Neural-network predictions for possibly hypothetical materials (not calculations):

1. KSn(SO₄)F [P1̄]: ML-r²SCAN high-frequency dielectric constant ε∞ 2.76
2. CsRb₃V₄S₃O₉ [P1̄]: ML-r²SCAN high-frequency dielectric constant ε∞ 3.38
3. Na₂CuCr₂O₈ [P1̄]: ML-r²SCAN+U high-frequency dielectric constant ε∞ 3.56
4. Ca₂ZnSi₂O₇ [P4₂/mnm]: ML-r²SCAN high-frequency dielectric constant ε∞ 2.90
5. SrCrF₅ [C2/c]: ML-r²SCAN+U and HSE06 high-frequency dielectric constant ε∞ 2.09
6. KCu₂VSe₄ [Ama2]: ML-r²SCAN high-frequency dielectric constant ε∞ 6.58
7. Sr₂Zn₂O₂TeSe [P3m1]: ML-r²SCAN electronic contribution to the dielectric constant from r2SCAN 5.10
8. Rb₂GeF₆ (rubidium hexafluorogermanate) [P4/mmm]: ML-r²SCAN electronic contribution to the dielectric constant from r2SCAN 1.97
9. Mg₃Al₄As₄Se₃ [P2₁/m]: ML-r²SCAN high-frequency dielectric constant ε∞ 6.80
10. ordered HfSi₁.₇₅Ge₀.₂₅O₆ [Pbcn]: ML-HSE06 high-frequency dielectric constant ε∞ 2.84
11. MgCoMnF6 [P42nm]: ML-HSE06 high-frequency dielectric constant ε∞ 2.20
12. HgGaCl₄ [P1̄]: ML-HSE06 high-frequency dielectric constant ε∞ 3.23
13. Cs₂Rb₂LiAgAs₄ [Cmcm]: ML-HSE06 high-frequency dielectric constant ε∞ 5.70
14. K₃Li₄SnP₃ [P1̄]: ML-HSE06, on the structure from r²SCAN+rVV10 ε∞ (HSE06) 5.93
15. Sr2Y2Ag2TeSe4S [Cmcm]: ML-HSE06 high-frequency dielectric constant ε∞ 6.59
16. HgAl₄P₄Se [R3m]: ML-r²SCAN high-frequency dielectric constant ε∞ 7.89
17. Bi₂FeInO₆ [R3]: ML-HSE06 high-frequency dielectric constant ε∞ 5.62
18. LaNdS2I2 [Pmmn]: ML-r²SCAN and r²SCAN+rVV10 high-frequency dielectric constant ε∞ 5.15
19. Pd₂ThO₄ [I4₁/a]: ML-r²SCAN electronic contribution to the dielectric constant from r2SCAN 7.67
20. La3Y2Sc3O12 [P21]: ML-r²SCAN electronic contribution to the dielectric constant from r2SCAN 4.39
21. Bi₃InTe₆ [R3m]: ML-r²SCAN and r²SCAN+rVV10 high-frequency dielectric constant ε∞ 22.7
22. GaSnF₄ [C2/m]: ML-r²SCAN electronic contribution to the dielectric constant from r2SCAN 3.06
23. Ca₄Y₃ZnAuS₆O₅ [P1̄]: ML-r²SCAN high-frequency dielectric constant ε∞ 5.83
24. LiSr₂PaS₅ [P2₁]: ML-r²SCAN high-frequency dielectric constant ε∞ 5.46
25. LiZnSb (lithium zinc antimonide) [P6₃mc]: ML-r²SCAN and r²SCAN+rVV10 high-frequency dielectric constant ε∞ 13.7
26. Sr₂MgFeB₃O₉ [P4̄2m]: ML-r²SCAN electronic contribution to the dielectric constant from r2SCAN 3.20
27. NaMnTl4Cu6O7 [Pmc21]: ML-HSE06 high-frequency dielectric constant ε∞ 6.01
28. KBa₃C₆Cl₃O₉ [P1̄]: ML-r²SCAN high-frequency dielectric constant ε∞ 2.74
29. CuAl₃Bi₂Se₂ [P4̄m2]: ML-HSE06, on the structure from r²SCAN+rVV10 ε∞ (HSE06) 9.6
30. Al₃CdCuS₆ [Fmm2]: ML-r²SCAN electronic contribution to the dielectric constant from r2SCAN 5.08
31. Na₄Mg₅TiHgO₁₀ [P2]: ML-HSE06 high-frequency dielectric constant ε∞ 3.55
32. Cs₄PbFeO₆ [P321]: ML-HSE06 high-frequency dielectric constant ε∞ 3.56